monoclinic Bi3In5Se12 in C2/m, Bi/In site exchange, charge: 0 | ML-DFT-r2SCAN | swap energy ΔE_swap for two nearby atoms 0.48 eV
hexagonal Hf2OP in P63/mmc, O/P site exchange, charge: 0 | ML-DFT-r2SCAN | swap energy ΔE_swap for two nearby atoms 2.92 eV
orthorhombic La2Mn4Si5 in Ibam, Mn/La site exchange, charge: 0 | ML-DFT-r2SCAN | swap energy ΔE_swap for two nearby atoms 3.25 eV
GaSb(P2O7)2 in Pna21, Ga and Sb on each other's sites, charge: 0 | ML-DFT-r2SCAN | swap energy ΔE_swap for two nearby atoms 1.24 eV
tetragonal MnRhAl2 in I4/mmm, Rh/Al site exchange, charge: 0 | ML-DFT-r2SCAN | swap energy ΔE_swap for two nearby atoms 1.91 eV
tetragonal SrCuIn6 in P4/mmm, In/Sr site exchange, charge: 0 | ML-DFT-r2SCAN | swap energy ΔE_swap for two nearby atoms 1.79 eV
rhombohedral Fe3IrO6 in R-3, Fe/Ir site exchange, charge: 0 | ML-DFT-r2SCAN | swap energy ΔE_swap for two nearby atoms 0.53 eV
orthorhombic Sr13Cu6Ru3 in F222, Ru/Sr site exchange, charge: 0 | ML-DFT-r2SCAN | swap energy ΔE_swap for two nearby atoms 3.01 eV